Output of a DFT surrogate for real and hypothetical materials (not calculations)

crystal & symmetry & method & maximum effective transverse piezoelectric coefficient e_31,f [C/m²] \\
\hline
Zn2SiTe4 & I-42m & ML-r²SCAN+rVV10 and r²SCAN & 0.07 \\
MgInBiSe4 & I-4 & ML-r²SCAN+rVV10 and r²SCAN & 0.5 \\
Zn2Si2AsP3 & R3m & ML-r2SCAN meta-GGA & 0.12 \\
barium monogermanide (BaGe) & P213 & ML-r2SCAN meta-GGA & 0.28 \\
Sn2SSe & Pmc21 & ML-r²SCAN+rVV10 and r²SCAN & 0.35 \\
Zn2Ge2AsP3 & C2 & ML-r2SCAN meta-GGA & 0.12 \\
Ba5(BO3)3Br & C2221 & ML-r2SCAN meta-GGA & 0.31 \\
HfGeTe3Se & Cmc21 & ML-r²SCAN+rVV10 and r²SCAN & 0.24 \\
YCeCu2O6 & R3 & ML-r²SCAN+U and HSE06 & 1.5 \\
Mg4SnO6 & Cc & ML-r2SCAN meta-GGA & 0.8 \\
CAl4O7 & Pmn21 & ML-r2SCAN meta-GGA & 0.5 \\
trirutile-type LiNbMoO6 & - & ML-r2SCAN meta-GGA & 2.7 \\
AgZn3BiS5 & P1 & ML-r2SCAN meta-GGA & 0.4 \\
SrCa3Ge2 & Pmc21 & ML-r2SCAN meta-GGA & 0.35 \\
SrMg3Pb2O8 & P4mm & ML-r²SCAN+U and HSE06 & 0.5 \\
BeAl2Se4 & I-42m & ML-r²SCAN+rVV10 and r²SCAN & 0.10 \\